Surrogate-model predictions

[estimated HSE06] rutile GeO2, Mn_Ge-Fe_i pair: charge-conserving binding energy for Mn_Ge(-1) + Fe_i(+1) → Mn_Ge–Fe_i(0) = 1.14 eV
[ML-estimated HSE06] anatase TiO2 in I41/amd, nearest-neighbor pair of P replacing a Ti atom and substitutional Hf on the Ti sublattice: pair binding energy at total charge +1 = 0.09 eV